Estimated by a model fitted to DFT

Compound & Symmetry & System & Functional & Remark & Result \\
\hline
CuAu-I ordered InGaAs2 & P-4m2 & Fe on Ga's site next to Mg on In's site, an ordered alloy & surrogate HSE06 & shallow levels aren't counted & acceptor ionization energy (0/-1) 0.15 eV \\
w-aluminum nitride & - & (Cl_N–Br_N) defect complex & surrogate HSE06 & - & complex binding energy (Br_N⁰ + Cl_N⁰ -> (Br_N–Cl_N)⁰, > 0 is attractive) 0.44 eV \\
zirconia (ZrO₂) & P4₂/nmc, #137 & diffusion of Zr-site Ge via Zr vacancies, tetragonal, q=-4 & ML-estimated r²SCAN & - & migration barrier 2.83 eV \\
sphalerite-type cadmium telluride & - & (Si_Cd–Al_Cd) defect complex & surrogate HSE06 & - & complex binding energy (Al_Cd⁺¹ + Si_Cd⁺² -> (Al_Cd–Si_Cd)⁺³, > 0 is attractive) -0.41 eV \\